Machine-learned estimates follow: all values approximate what the named method would give, and none is a calculation or measurement. Some random noise has been added.

The predicted defect binding energy (pair and separate parts all uncharged, positive means bound) for the Sc interstitial with a single Cr interstitial as its nearest neighbour in monoclinic HfO2, using ML-estimated HSE06, is -0.4 eV.
The complex binding energy (sum of the two neutral formation energies minus that of the neutral pair) obtained with ML-estimated HSE06 for GeO2 (P42/mnm) with one Se atom in place of a host O atom sitting right next to P on the O sublattice is about 1.2 eV.
When a defect pair in monolayer MoTe2 with a single P atom replacing Mo next to a single Na atom replacing Te is treated with ML-estimated HSE06, the defect binding energy (pair and separate parts all uncharged, positive means bound) is 2.1 eV.
The table lists the ML-estimated HSE06 binding energy (drop in energy from two distant neutral defects to one neutral pair) for bixbyite Y2O3 containing one Ti atom in an interstitial position and Cl at a site normally held by O as nearest neighbours as -0.2 eV.
